Estimated by a model fitted to DFT

We ran surrogate HSE06 on Al on Si's site next to O on Si's site in α-quartz SiO2 (remark: shallow levels aren't counted) and found that its +1/0 level relative to the VBM is 1.45 eV. We ran ML-HSE06 on the Ge_Si-S_Si complex in 3C-SiC [F-43m] and found that its reaction energy gain for Ge_Si(0) + S_Si(0) → Ge_Si–S_Si(0) is -0.04 eV. We ran ML-predicted HSE06 on the W_Hf-Li_i pair in m-HfO2 and found that its binding energy of the complex formed via W_Hf(+2) + Li_i(+1) → W_Hf–Li_i(+3) is -0.2 eV. When the 1NN complex of Sr at a site normally held by Zn with C substituting for O in wurtzite ZnO [P63mc] is calculated with estimated HSE06, the pair binding energy (C_O(+4) + Sr_Zn(0) → C_O–Sr_Zn(+4)) is 0.84 eV. When W on the Hf sublattice in the first coordination shell of a single Co interstitial in HfZrO4 [Pc] (an ordered alloy) is calculated with ML-predicted HSE06, the charge-conserving binding energy for W_Hf(0) + Co_i(0) → W_Hf–Co_i(0) is 0.51 eV. We ran ML-predicted HSE06 on a single Sr atom replacing Zr adjacent to a vacancy on the Zr sublattice in monoclinic ZrO2 and found that its pair binding energy at total charge -2 is 1.11 eV. We ran ML-HSE06 on the Cr_i defect next to the Be_La substitutional defect in hexagonal La2O3 (remark: shallow levels aren't counted) and found that its +3/+2 level relative to the VBM is 1.89 eV. When a Zn_Ge substitution beside B at a Ge site in zinc-blende SiGe [F-43m] (an ordered alloy) is calculated with surrogate HSE06, the equilibrium binding energy at the conduction band's bottom is -0.54 eV. When Cl replacing a Si atom next to Ge at a Si site in diamond cubic Si [Fd-3m] is calculated with ML-estimated HSE06, the fixed-charge binding energy for Cl_Si(+2) + Ge_Si(0) → Cl_Si–Ge_Si(+2) is 0.25 eV. When a complex of a Li interstitial and a Mn interstitial in germanium is calculated with estimated HSE06 (remark: shallow levels aren't counted), the +2/+1 level below the conduction band minimum is 0.38 eV. When Cd-site Re with an adjacent Cd vacancy with charge -2 in CdTe [F-43m] (zinc-blende) is calculated with estimated r2SCAN, the kinetic barrier to long-range diffusion is 1.55 eV. We ran ML-estimated HSE06 on Br at a site normally held by O and a single O vacancy on neighbouring sites in α-Al2O3 [R-3c] and found that its fixed-charge binding energy (q = +1) is 0.7 eV.